Output of a DFT surrogate for possibly hypothetical materials

Calculations on a neutral La vacancy (V_La) in lanthanum chromium carbide La2Cr2C3 (space group No. 12) (μ_La at the La-rich limit) with ML-r2SCAN yield a defect formation energy of 3.32 eV.

With ML-r2SCAN+D3, we obtain for amorphous Ga12Ge33Te55 (at.%) (remark: a learned potential made the glass) an energy of formation (E_form) of -0.03 eV/atom.

Calculations on the calcium oxide CaO2 (space group No. 140) with ML-HSE06 yield a predicted band gap of 4.87 eV.

With ML-DD-RSH-CAM, we obtain for a P vacancy (V_P) in ordered CdSn0.5Ge0.5P2 (space group No. 82) (remark: further charges may be stable) a donor level (+/0) above Ev of 0.64 eV.

Calculations on I on the O site (I_O) in ordered Mg0.25Zn0.75O (space group No. 8) (at the defect's most favorable μ limit) with ML-r2SCAN with HSE06 band edges (remark: further charges may be stable) yield an energy of defect formation with the Fermi level at the gap centre of 0.79 eV.

Calculations on Ca8AuIn2 (space group C2/m) with ML-r2SCAN yield a shear modulus of elasticity of 15.6 GPa.

Calculations on SrSnO3/SrSnxTi1−xO3 (x = 0.5) on YSc0.25In0.75O3(001) with an ML model of a dielectric-dependent hybrid with spin–orbit coupling (remark: this method failed a lab check) yield a ΔEv (SrSnO3 relative to SrSn0.5Ti0.5O3) of -0.42 eV.

With ML-r2SCAN+rVV10 with HSE06 band edges, we obtain for ScGe2 (010) (Cmcm)/GdNbO4 (010) (C2/c) (remark: this method failed a lab check; 4f levels left out) an electron Schottky barrier of 0.55 eV.